Approximate values: calculated results with some random noise added.

In the approximate r²SCAN description of a vacancy-containing (10-11) grain boundary in ruthenium (expanded site and compressed site both vacant), the energy of segregation per defect is -2.65 eV.
Q: What is the approximate r²SCAN E_seg at the most stable site for the K impurity in HCP Co at T = 800 K? A: about -1.5 eV.
Approximate r²SCAN predicts the (0/−1) level relative to the valence band maximum for As on N's site next to Be on Ga's site in wurtzite GaN (P63mc) (remark: As_N–Be_Ga can rearrange into a lower defect) to be 1.1 eV.
With exchange and correlation described by approximate HSE06 + spin-orbit coupling, the ΔSBH for electrons for Se_Si in the film at the a-Ti0.50Si0.50/Si interface (wide sample 10, site 8, coordination: 5 Ti, 4 Si) is about -0.12 eV.
If approximate HSE06 + spin-orbit coupling is used for As substituting for Ge in plane 2 (site 1, 2 Ge and 2 Si neighbors) at the a-Ti0.50(Si,Ge)0.50/Si0.5Ge0.5 interface, sample 2, the resulting segregation energy E_seg from the bulk is -0.7 eV.
The approximate HSE06 + spin-orbit coupling value of the valence band step from the second layer to the first layer for an InSb/Ga0.1875In0.8125Sb heterostructure on a (001) In0.8125Ga0.1875Sb substrate is about -0.01 eV.
Approximate r2SCAN+rVV10 with HSE06 band edges | a vertical WSeS/WS2 heterostructure of monolayers (remark: this method failed a lab check: barrier for holes) | valence band step from the top layer to the bottom layer | about -0.05 eV
